Estimated by a model fitted to DFT

Compound	Theory	Remark	Work of separation per unit area [J/m²]
fcc Ag(110) covered by orthorhombic IrSi(010)	ML-estimated r2SCAN+rVV10	-	2.37
fcc Pt(110) covered by α-Pt₂Si(100)	ML-estimated r2SCAN+rVV10	-	3.55
chalcopyrite AgAlTe₂(103) covered by fcc Pt(100)	ML-estimated r2SCAN+rVV10	this method failed a lab check: work of separation	3.07
orthorhombic Ti₉Se₂(010) covered by hexagonal Ti₃Se₄(101̄0)	ML-estimated r2SCAN+rVV10	-	1.63
Cmcm ZrSi(010) on Cmcm LaRh(001)	ML-estimated r2SCAN+rVV10	-	2.53
Cmcm Hf3AlN(010) on I41/amd Sn(101)	ML-estimated r2SCAN+rVV10	-	3.23
α-CdP₂(100) covered by orthorhombic perovskite NaMgF₃(101)	ML-estimated r2SCAN+rVV10	-	0.5
monoclinic Bi₂In₄S₉(100) covered by hexagonal PtSn(101̄0)	ML-estimated r2SCAN+rVV10	this method failed a lab check: work of separation	0.47
orthorhombic NiSi(011) covered by L12 CuAu₃(100)	ML-estimated r2SCAN+rVV10	-	2.87
tetragonal BaTiO₃(100) covered by orthorhombic BaZnOS(010)	ML-estimated r2SCAN+rVV10	-	0.63
cubic Si(111) covered by orthorhombic InBr(010)	ML-estimated r2SCAN+rVV10	-	1.09
fluorite-type NiSi₂(111) covered by trigonal V₆C₅(0001)	ML-estimated r2SCAN+rVV10	-	3.3